ML estimates for real and hypothetical materials

ML-r2SCAN+rVV10 run on glassy Zn25Si8.7W6O60.3 (remark: a learned potential made the glass) finished: density = 5.10 g/cm³
ML-r2SCAN+rVV10 run on Ir2AgIn in Fm-3m, cubic, (331) slab finished: surface energy = 1.80 J/m²
ML-r2SCAN with HSE06's shift run on amorphous Te50Ni30Ta20 oxide (remark: a learned potential made the glass; this method failed a lab check) finished: estimated Tauc gap = 3.81 eV
ML-r2SCAN+rVV10 run on V3AgO in I4/mcm, tetragonal, (101) slab finished: work function = 3.98 eV
ML-DD-RSH-CAM with spin-orbit coupling run on Pb2ScTaO6 in R3 finished: estimated band gap = 4.33 eV
ML-r2SCAN+rVV10 run on glassy In27.3Zn8.7W3.6O60.4 (remark: a learned potential made the glass) finished: formation energy = -1.81 eV/atom
ML-r²SCAN run on YRuPdGe2 in I-4m2, tetragonal finished: estimated band gap = 0.00 eV
ML-r²SCAN run on a-SiO2/a-HfO2 heterostructure with a ternary oxide interlayer of 75 cation% Pb and 25 cation% Ca (remark: a learned potential made the glass; this method failed a lab check; the HfO2 is largely crystalline) finished: threshold shift = -0.913 V
ML-r²SCAN run on Sr6Nb4O15 in P-1, (1-10) surface finished: surface energy = 1.07 J/m²
ML-r²SCAN run on HgGa2Se2S2 in P21 finished: shear modulus = 20.2 GPa
ML-r2SCAN with HSE06 band edges run on SrCa5O6 in C2/m, Li on Sr's site, in the growth that favours it most (remark: further charges may be stable) finished: formation energy with Fermi level in mid gap = -0.25 eV
ML-r²SCAN run on AsVP2S6 in C2, monoclinic finished: bulk modulus = 21.1 GPa
ML-r2SCAN+rVV10 with HSE06 band edges run on NbC(100) contact to single-layer h-BN (remark: this method failed a lab check) finished: electron barrier = 2.13 eV
ML-r²SCAN run on crystalline HfPd/a-HfSiO4 (remark: a learned potential made the glass; this method failed a lab check) finished: effective work function = 4.03 eV
ML-r2SCAN+rVV10 run on glassy silicon-tellurium-selenium (26 at.% Si, 11 at.% Te and 63 at.% Se) (remark: a learned potential made the glass) finished: formation energy = -0.29 eV/atom
ML-r²SCAN run on Ti3Fe4Ir2 in P-3m1, trigonal finished: estimated band gap = 0.00 eV